Machine-learning estimates for materials that may not exist (not calculations).

- amorphous Ta0.41La0.31Si0.28O2.05: ML-r2SCAN+rVV10 (remark: a learned potential made the glass) formation energy E_f -3.27 eV per atom
- P6/mmm YSi2(11-20)/P2/c ScTaO4(11-1) contact: ML-r2SCAN+rVV10 with HSE06 band edges (remark: this method failed a lab check) E_c − E_F at the interface 1.26 eV
- Mn2GeO4 in Pnma, (010) surface: ML-r2SCAN+U ionization potential (IP) 5.19 eV
- ordered BeSnAs0.5P1.5 in C2, vacancy-mediated Be self-diffusion, ion charge: 2, path: the easiest: ML-r2SCAN on a learned potential's paths diffusion barrier 2.11 eV